{"formula": "BiInCl₃", "sg": "Pnma", "xc": "ML-r²SCAN", "static dielectric constant": 25.8}
{"formula": "amorphous Si₇₆P₂₄ (2.215 g/cc)", "xc": "ML-r²SCAN+rVV10", "remark": "a learned potential made the glass", "formation energy [eV atom⁻¹]": 0.15}
{"formula": "K₃SbTe₄", "sg": "I4̄3m", "xc": "ML-r²SCAN+rVV10", "remark": "without LO-TO splitting", "highest optical phonon frequency at Γ [1/cm]": 191}
{"formula": "Si₂O₃Cl₂", "sg": "R3̄", "xc": "ML-GW (G0W0@r²SCAN)", "predicted band-gap energy [eV]": 9.53}
{"formula": "In0.25Ga0.75As/In0.125Al0.875As on In0.6875Al0.3125As(110)", "xc": "ML-HSE06 + SOC", "remark": "this method failed a lab check", "valence band offset ΔEv (positive if lower in In₀.₁₂₅Al₀.₈₇₅As) [eV]": 0.42}
{"formula": "YSc₂PSe₂", "sg": "Immm", "xc": "ML-r²SCAN", "bulk modulus [GPa]": 89}
{"formula": "(0001) Ti₆V₂Ni₆Ru surface", "sg": "P321", "xc": "ML-r²SCAN", "surface energy σ [J/m2]": 2.15}
{"formula": "La₂RuCuN", "sg": "P4/mmm", "xc": "ML-r²SCAN", "shear modulus G [GPa]": 41.4}